{"formula": "YAgBe3", "sg": "I4mm", "xc": "ML-DFT-PBEsol", "ρ(300 K) [μΩ·cm]": 17.8}
{"formula": "Ba2Zn(BO3)2", "sg": "P43212", "case": "Zn on Ba's site", "xc": "ML-r2SCAN with HSE06 band edges", "remark": "further charges may be stable", "(+/0) charge transition level above the VBM [eV]": 0.95}
{"formula": "Lu₃Pt deposited on amorphous ZrO₂", "xc": "ML-DFT (r2SCAN)", "remark": "a learned potential made the glass", "unrelaxed work of separation [J m⁻²]": 4.44}
{"formula": "Al₀.₈₇₅Ga₀.₁₂₅As₀.₉₃₇₅P₀.₀₆₂₅/In₀.₂₅Ga₀.₇₅As heterojunction, strained to GaAs₀.₅P₀.₅ (001)", "xc": "ML-HSE06+SOC", "remark": "this method failed a lab check", "band offset VBM(Al₀.₈₇₅Ga₀.₁₂₅As₀.₉₃₇₅P₀.₀₆₂₅) − VBM(In₀.₂₅Ga₀.₇₅As) [eV]": -0.65}
{"formula": "Sr2ScTaS6", "sg": "P21/c", "xc": "ML-r2SCAN+rVV10", "Tr(κL)/3 of the isotopically pure material at 300 K (BTE, r2SCAN functional) [W/mK]": 1.81}
{"formula": "RbK₄CuO₂Se", "sg": "P4/mmm", "xc": "ML-r2SCAN+rVV10", "formation energy from the elements [eV atom⁻¹]": -1.23}
{"formula": "CuIrO₄", "sg": "I4₁md", "xc": "ML-DFT (r2SCAN)", "formation energy from the elements [eV atom⁻¹]": -0.72}
{"formula": "a-SiMgBON (21.3 at.% Si, 15.7 at.% Mg, 3.2 at.% B, 53.2 at.% O and 6.6 at.% N)", "xc": "ML-r2SCAN with HSE06's shift", "remark": "a learned potential made the glass; this method failed a lab check", "predicted Tauc gap energy ET [eV]": 5.77}